ZnBeSi2P4 [I-4, no. 82], nickel atom occupying a beryllium lattice site (Ni_Be) / ML-r²SCAN with HSE06 band edges (remark: further charges may be stable) / transition level above valence band (+1/0): 0.35 eV
Hf2N2Se [P63/mmc, no. 194], bromine atom occupying a selenium lattice site (Br_Se) / ML-r²SCAN with HSE06 band edges (remark: further charges may be stable) / transition level above valence band (+1/0): 1.44 eV
ordered In0.5Ga0.5N [Pmc21, no. 26], tin atom occupying an indium lattice site (Sn_In) / ML-hybrid DFT (HSE06) (remark: further charges may be stable) / transition level above valence band (+1/0): 1.56 eV
Ru2Si3 [Pbcn], Pt on Si's site / ML-hybrid DFT (HSE06) (remark: further charges may be stable) / transition level above valence band (+1/0): 0.37 eV
VHfAgO5 [C2/c, no. 15], tungsten atom occupying a vanadium lattice site (W_V) / ML-DD-RSH-CAM (remark: further charges may be stable) / transition level above valence band (+1/0): 3.47 eV
Ca11InP9 [Iba2], interstitial Ca / ML-r²SCAN with HSE06 band edges (remark: further charges may be stable) / transition level above valence band (+1/0): 1.70 eV
ordered BeTe0.75Se0.25 [P-4m2, no. 115], iron atom occupying a beryllium lattice site (Fe_Be) / ML-r²SCAN with HSE06 band edges (remark: further charges may be stable) / transition level above valence band (+1/0): 0.29 eV
Cs3SbTe4 [Pnma, no. 62], tellurium-on-cesium antisite (Te_Cs) / ML-r²SCAN+rVV10 with HSE06 band edges (remark: further charges may be stable) / transition level above valence band (+1/0): 0.72 eV
AgBaP [P63/mmc, no. 194], sulfur atom occupying a phosphorus lattice site (S_P) / ML-hybrid DFT (HSE06) (remark: further charges may be stable) / transition level above valence band (+1/0): 0.79 eV
CdBeTe2 [Pmn21, no. 31], hydrogen in an interstitial position (H_i) / ML-DD-RSH-CAM (remark: further charges may be stable) / transition level above valence band (+1/0): 0.69 eV
AuGa2InBe2O8 [P1, no. 1], oxygen self-interstitial (O_i) / ML-DD-RSH-CAM (remark: further charges may be stable) / transition level above valence band (+1/0): 1.65 eV
MoPaRb2O6 [P-1, no. 2], protactinium vacancy (V_Pa) / ML-hybrid DFT (HSE06) (remark: further charges may be stable) / transition level above valence band (+1/0): 0.74 eV
CuMg2Ba2P3 [P63/mmc, no. 194], silicon atom occupying a magnesium lattice site (Si_Mg) / ML-r²SCAN with HSE06 band edges (remark: further charges may be stable) / transition level above valence band (+1/0): 0.86 eV
YSbSe3 [Pnma, no. 62], arsenic atom occupying a selenium lattice site (As_Se) / ML-r²SCAN+rVV10 with HSE06 band edges (remark: further charges may be stable) / transition level above valence band (+1/0): 0.30 eV
Sr3CaSi2 [Ibam], interstitial Sr / ML-hybrid DFT (HSE06) (remark: further charges may be stable) / transition level above valence band (+1/0): 0.71 eV
SnZnCuAgTe4 [I-4, no. 82], scandium atom occupying a silver lattice site (Sc_Ag) / ML-r²SCAN+rVV10 with HSE06 band edges (remark: further charges may be stable) / transition level above valence band (+1/0): 0.39 eV
NiHg2Se3 [Imm2], Hg on Se's site / ML-r²SCAN+rVV10 with HSE06 band edges (remark: further charges may be stable) / transition level above valence band (+1/0): 0.48 eV
YPO4 [I41/amd, no. 141], zirconium atom occupying an yttrium lattice site (Zr_Y) / ML-r²SCAN with HSE06 band edges (remark: further charges may be stable) / transition level above valence band (+1/0): 5.16 eV
ZrMo2O8 [C2/m], interstitial H / ML-DD-RSH-CAM (remark: further charges may be stable) / transition level above valence band (+1/0): 4.20 eV
Au3ScSm2Sb4 [I-42d, no. 122], scandium vacancy (V_Sc) / ML-hybrid DFT (HSE06) (remark: further charges may be stable; 4f levels left out) / transition level above valence band (+1/0): 0.19 eV
MoSeS [P63mc], Cl on S's site / ML-hybrid DFT (HSE06) (remark: further charges may be stable) / transition level above valence band (+1/0): 0.91 eV
BaSi4O9 [P321, no. 150], fluorine atom occupying an oxygen lattice site (F_O) / ML-hybrid DFT (HSE06) (remark: further charges may be stable) / transition level above valence band (+1/0): 5.43 eV
ordered Cd0.75Zn0.25Te [I-42m, no. 121], indium atom occupying a cadmium lattice site (In_Cd) / ML-DD-RSH-CAM (remark: further charges may be stable) / transition level above valence band (+1/0): 2.05 eV
Sr2InAlO5 [Immm], C on O's site / ML-DD-RSH-CAM (remark: further charges may be stable) / transition level above valence band (+1/0): 2.94 eV
ZnCdGe2P4 [I-4, no. 82], indium atom occupying a cadmium lattice site (In_Cd) / ML-r²SCAN with HSE06 band edges (remark: further charges may be stable) / transition level above valence band (+1/0): 1.81 eV
Ga4MgAs4Se [P222, no. 16], selenium-on-arsenic antisite (Se_As) / ML-hybrid DFT (HSE06) (remark: further charges may be stable) / transition level above valence band (+1/0): 1.49 eV
V2PuBaO8 [C2/m, no. 12], oxygen self-interstitial (O_i) / ML-hybrid DFT (HSE06) (remark: further charges may be stable) / transition level above valence band (+1/0): 1.18 eV
Ti2MgO5 [Pnma, no. 62], titanium vacancy (V_Ti) / ML-r²SCAN with HSE06 band edges (remark: further charges may be stable) / transition level above valence band (+1/0): 1.50 eV
Ge(TeO3)2 [P21/c], interstitial O / ML-hybrid DFT (HSE06) (remark: further charges may be stable) / transition level above valence band (+1/0): 1.08 eV
VLuO4 [I41/a, no. 88], lithium in an interstitial position (Li_i) / ML-DD-RSH-CAM (remark: further charges may be stable) / transition level above valence band (+1/0): 3.28 eV
YRbS2 [R-3m, no. 166], nitrogen atom occupying a sulfur lattice site (N_S) / ML-hybrid DFT (HSE06) (remark: further charges may be stable) / transition level above valence band (+1/0): 0.80 eV